Throughout this document, values are a machine-learned model's estimates of what the named functional would produce, not calculations or measurements. Some random noise has been added.

Density functional theory with surrogate HSE06 puts the pair binding energy for monolayer MoSe2 with the Si_Mo substitutional defect sitting right next to an extra Sc atom on the monolayer (remark: all defects neutral) at about 3.2 eV.
Within the surrogate r2SCAN approximation, the bulk-to-interface segregation energy for O at an interstitial site where Na (bcc) meets Si(110) (remark: an idealized interface) takes the value -1.5 eV.
The association energy (energy released on pairing, with all species neutral) obtained with surrogate HSE06 for a single B atom replacing Ge paired with a single Li interstitial at nearest-neighbour distance in germanium is 1.1 eV.
For reference, the surrogate r2SCAN+rVV10 interfacial work of separation (both surfaces relaxed, impurity retained by the one that binds it more strongly) for scheelite-type BaWO4(001) coated with Au(111), with F at a coverage of 0.85 ML at the boundary (remark: this method failed a lab check: a work of adhesion's change between two substrates) is 0.8 J/m².
In this work, the defect-defect binding energy for La on the Si sublattice paired with one W atom in an interstitial position at nearest-neighbour distance in SiGe (F-43m) (remark: all defects neutral) at the surrogate HSE06 level is 2.0 eV.
With exchange and correlation described by surrogate HSE06, the binding energy (drop in energy from two distant neutral defects to one neutral pair) for substitutional Mg on the Ge site directly beside an extra Ta atom between lattice sites in SiGe (F-43m) is 2.0 eV.
We consider InGaAs2 in which the As vacancy has captured a single Cl interstitial, for which the surrogate HSE06 binding energy (energy released when two neutral defects form a neutral pair) is 3.4 eV.
System: SiGe with Cr at a site normally held by Ge sitting right next to Re on the Si sublattice; functional: surrogate HSE06; binding energy (separated minus paired, all defects neutral): 1.45 eV.
Within surrogate HSE06, the sequential binding energy (energy with which the preformed neutral cluster holds one further neutral interstitial) for a complex of one vacancy and one Be on adjoining lattice sites in Si with an interstitial N atom attached comes to 4.71 eV.
The value we adopt for the surrogate r2SCAN segregation energy (negative when the best interface site is more stable than a site inside the semiconductor) of amorphous Tb2O3 on Si(001) with a substitutional In atom at the interface (remark: an idealized interface; a learned potential made the glass) is 0.2 eV.
We report the surrogate r2SCAN energy of segregation (dopant at the optimal interface site minus dopant in the semiconductor) for an interstitial Ti atom at the interface that Ge(110) forms with ScSi (remark: an idealized interface) as about -3.1 eV.
Method: surrogate HSE06; property: pairing energy (isolated neutral defects minus neutral pair, positive if bound); structure: the 1NN complex of a vacant Si site with Se substituting for C in 4H-SiC; value: 6.44 eV.
Using surrogate HSE06, we find that the binding energy (neutral pair relative to its separate neutral parts, positive if bound) for Pt substituting for Si as a nearest neighbour of Sc at an interstitial site in Si is about 2.0 eV.
[surrogate HSE06] The defect-pair binding energy for interstitial Ni and interstitial Cr side by side in SiGe (F-43m) (remark: all defects neutral) is 1.1 eV.
Using surrogate r2SCAN+rVV10, we find that the relaxed work of separation (impurity left on the energetically preferred surface) for an interface holding 8.6e14 atoms/cm² of B between Rh(111) and α-cristobalite-type SiO2(111) (remark: this method failed a lab check: a work of adhesion's change between two substrates) is 1.1 J/m2.
